Estimated by a model fitted to DFT

Al2O3 (R-3c), Ni migration by the vacancy mechanism, corundum, on Al's site, paired with a vacancy of Al, charge -3 by ML-predicted DFT (r2SCAN) → migration barrier 2.31 eV
beta-Ga2O3, complex formed by B on the Ga site and Re on the Ga site (BGa–ReGa) by ML-hybrid DFT (HSE06) → complex binding energy (positive = bound) for B_Ga^0 + Re_Ga^4+ → (B_Ga-Re_Ga)^4+ 0.35 eV
monoclinic HfO2 (P21/c), P on Hf's site next to interstitial Cr by estimated hybrid DFT (HSE06) → complex binding energy (positive = bound) for P_Hf^- + Cr_i^0 → (P_Hf-Cr_i)^- 1.72 eV